Within ML-r2SCAN, ZrCuGa (space group #194) is found to have an interband part of Im ε(ω) at a photon energy of 1.25 eV of 19.7.
Pt3Ni2 (space group #123) was studied in ML-r2SCAN, where its interband part of Im ε(ω) at a photon energy of 1.25 eV equals 36.6.
IrPd6Te (space group P-6m2) was studied in ML-r2SCAN, where its interband part of Im ε(ω) at a photon energy of 1.25 eV equals 43.1.
Within ML-r2SCAN, Li4InNi2Sn7 (space group P21/m) is found to have an interband part of Im ε(ω) at a photon energy of 1.25 eV of 38.9.
IrNi2Ga (space group #166) was studied in ML-r2SCAN, where its interband part of Im ε(ω) at a photon energy of 1.25 eV equals 34.6.
Within ML-r2SCAN, Hf2Fe4AgSb8Pt (space group #12) is found to have an interband part of Im ε(ω) at a photon energy of 1.25 eV of 31.9.
Within ML-r2SCAN, Y5Ag3GePd11 (space group #119) is found to have an interband part of Im ε(ω) at a photon energy of 1.25 eV of 23.8.
Fe8Te9P3S4 (space group I4/mmm) was studied in ML-r2SCAN, where its interband part of Im ε(ω) at a photon energy of 1.25 eV equals 18.6.
Within ML-r2SCAN, ScAu2SnGe (space group #129) is found to have an interband part of Im ε(ω) at a photon energy of 1.25 eV of 30.0.
WNbV (space group #107) was studied in ML-r2SCAN, where its interband part of Im ε(ω) at a photon energy of 1.25 eV equals 30.2.
ThMn12-type DyTiFe11 (space group #44) was studied in ML-r2SCAN, where its interband part of Im ε(ω) at a photon energy of 1.25 eV equals 33.0.
Within ML-r2SCAN+rVV10, SrAgIn4 (space group #63) is found to have an interband part of Im ε(ω) at a photon energy of 1.25 eV of 45.3.
UN (space group #166) was studied in ML-r2SCAN, where its interband part of Im ε(ω) at a photon energy of 1.25 eV equals 22.3.
Hf2Mg5BRuAu (space group #6) was studied in ML-r2SCAN, where its interband part of Im ε(ω) at a photon energy of 1.25 eV equals 27.7.
Within ML-r2SCAN, Ge3Au2Zn4 (space group C2/m) is found to have an interband part of Im ε(ω) at a photon energy of 1.25 eV of 38.9.
Within ML-r2SCAN, Hf2Rh3Au3 (space group #155) is found to have an interband part of Im ε(ω) at a photon energy of 1.25 eV of 28.3.